Estimated by a model fitted to DFT

{"compound": "rutile tin(IV) oxide", "system": "Al substituting for Sn next to interstitial Cr", "method": "ML-estimated hybrid DFT (HSE06)", "E_b (energy released on pairing) for (Al_Sn-Cr_i)^0 from Al_Sn^-1 + Cr_i^+1 [eV]": 1.05}
{"compound": "wurtzite zinc monoxide", "system": "N–vacancy pair moving on the O sublattice, q = -1", "method": "ML-estimated hybrid DFT (HSE06)", "migration barrier [eV]": 2.83}
{"compound": "monoclinic hafnium dioxide", "system": "N substituting for O next to an O monovacancy", "method": "ML-estimated hybrid DFT (HSE06)", "remark": "shallow levels aren't counted", "(+4/+1) thermodynamic transition level above the valence band edge [eV]": 1.31}
{"compound": "elemental silicon-I", "system": "interstitial F next to interstitial N", "method": "estimated hybrid DFT (HSE06)", "E_b (energy released on pairing) for (F_i-N_i)^0 from F_i^+1 + N_i^-1 [eV]": 2.15}
{"compound": "3C-carborundum", "system": "Ru–vacancy pair moving on the C sublattice, q = -2", "method": "ML-estimated DFT (r2SCAN)", "migration barrier [eV]": 4.8}
{"compound": "InGaZnO4 (indium gallium zinc oxide)", "space_group": "P2/m", "system": "Ba substituting for In next to Mg substituting for Ga, an ordered alloy", "method": "surrogate hybrid DFT (HSE06)", "remark": "shallow levels aren't counted", "(+1/0) thermodynamic transition level below the conduction band edge [eV]": 2.74}
{"compound": "A-lanthanum(III) oxide", "system": "S substituting for O next to interstitial H", "method": "ML-predicted hybrid DFT (HSE06)", "E_b (energy released on pairing) for (S_O-H_i)^-1 from S_O^0 + H_i^-1 [eV]": 0.27}
{"compound": "2H-molybdenum(IV) sulfide", "space_group": "P63/mmc", "system": "As substituting for Mo next to La substituting for Mo", "method": "estimated hybrid DFT (HSE06)", "remark": "shallow levels aren't counted", "(-1/-2) thermodynamic transition level above the valence band edge [eV]": 0.93}
{"compound": "C", "space_group": "Fd-3m", "system": "B migration by the interstitial mechanism, diamond-cubic, charge 0", "method": "surrogate hybrid DFT (HSE06)", "migration barrier [eV]": 1.45}
{"compound": "cubic indium monophosphide", "space_group": "F-43m", "system": "Sc substituting for In next to a P monovacancy", "method": "ML-estimated hybrid DFT (HSE06)", "E_b (energy released on pairing) for (Sc_In-V_P)^+3 from Sc_In^0 + V_P^+3 [eV]": -0.04}
{"compound": "cubic cerium(IV) oxide", "system": "Ni substituting for Ce next to Sr substituting for Ce", "method": "ML-predicted hybrid DFT (HSE06)", "remark": "shallow levels aren't counted", "(0/-1) thermodynamic transition level below the conduction band edge [eV]": 2.52}
{"compound": "alpha-quartz SiO2", "space_group": "P3221", "system": "Ge on Si's site next to interstitial Cu", "method": "ML-predicted hybrid DFT (HSE06)", "E_b (energy released on pairing) for (Ge_Si-Cu_i)^+1 from Ge_Si^0 + Cu_i^+1 [eV]": 0.1}
{"compound": "2H-tungsten(IV) sulfide", "system": "Fe substituting for W next to Sr substituting for W", "method": "ML-hybrid DFT (HSE06)", "E_b (energy released on pairing) for E_F at the VBM [eV]": 0.57}
{"compound": "zinc-blende ZnS", "space_group": "F-43m", "system": "Te on S's site next to interstitial H", "method": "ML-estimated hybrid DFT (HSE06)", "E_b (energy released on pairing) for (Te_S-H_i)^+1 from Te_S^0 + H_i^+1 [eV]": 0.3}
{"compound": "anatase titanium(IV) oxide", "system": "Re substituting for Ti next to Y substituting for Ti", "method": "surrogate hybrid DFT (HSE06)", "remark": "shallow levels aren't counted", "(0/-1) thermodynamic transition level above the valence band edge [eV]": 3.59}
{"compound": "wurtzite gallium mononitride", "system": "Re substituting for Ga next to interstitial K", "method": "surrogate hybrid DFT (HSE06)", "remark": "shallow levels aren't counted", "(+1/0) thermodynamic transition level below the conduction band edge [eV]": 0.76}
{"compound": "bixbyite indium sesquioxide", "system": "Ga substituting for In next to Ta substituting for In", "method": "surrogate hybrid DFT (HSE06)", "E_b (energy released on pairing) for (Ga_In-Ta_In)^+2 from Ga_In^0 + Ta_In^+2 [eV]": 0.12}
{"compound": "sapphire (aluminium oxide)", "system": "N substituting for O next to P substituting for O", "method": "estimated hybrid DFT (HSE06)", "remark": "shallow levels aren't counted", "(0/-1) thermodynamic transition level below the conduction band edge [eV]": 3.86}
{"compound": "monoclinic zirconium oxide", "space_group": "P21/c", "system": "Sc substituting for Zr next to interstitial Ni", "method": "ML-estimated hybrid DFT (HSE06)", "E_b (energy released on pairing) for E_F at the CBM [eV]": 0.05}
{"compound": "fluorite-type nickel disilicide", "system": "W–vacancy pair moving on the Ni sublattice", "method": "estimated DFT (r2SCAN)", "migration barrier [eV]": 3.3}
{"compound": "ordered Hf0.5Zr0.5O2", "space_group": "Pc", "system": "Mg substituting for Zr next to Zn substituting for Zr, an ordered alloy", "method": "ML-hybrid DFT (HSE06)", "remark": "shallow levels aren't counted", "(-1/-2) thermodynamic transition level above the valence band edge [eV]": 1.41}
{"compound": "cubic Sc2O3", "space_group": "Ia-3", "system": "Ta on Sc's site next to interstitial H", "method": "ML-hybrid DFT (HSE06)", "remark": "shallow levels aren't counted", "(-1/-2) thermodynamic transition level above the valence band edge [eV]": 5.65}
{"compound": "germanium-I", "system": "S substitutional next to interstitial O", "method": "estimated hybrid DFT (HSE06)", "E_b (energy released on pairing) for (S_Ge-O_i)^0 from S_Ge^0 + O_i^0 [eV]": 0.62}
{"compound": "rhombohedral yttrium oxide fluoride", "system": "interstitial W diffusion, q = +6", "method": "estimated DFT (r2SCAN)", "migration barrier [eV]": 2.47}